Estimates, from a fitted model

Columns: ML-estimated E_g [eV]; ML-estimated melting temperature [kelvin]; ML-estimated elastic modulus E [GPa]; ML-estimated enthalpy of formation [eV/atom]; ML-estimated dielectric constant ε_∞
PbB2Te4N16 2.57 600 25.4 0.38 4.59
RbBaSb 1.32 1200 24.7 -0.89 7.1
Sr2V2Se3S15 1.43 820 29.5 -0.75 5.8
Fe₂O₂.₇₆F₀.₂₄ [R3̄c, No. 167] 2.19 1700 198 -1.76 6.2
Ca₀.₉₇Fe₀.₀₃O 4.99 2600 183 -3.23 3.45
Na2HgSnTe4 [I-42m] 0.89 870 21.4 -0.53 9.2
Yb₀.₇Ho₀.₃Cl₃ 4.00 1000 34.2 -2.54 2.92
Zn1.007Te0.9261Se0.0189Sb0.049 2.04 1400 61 -0.58 7.5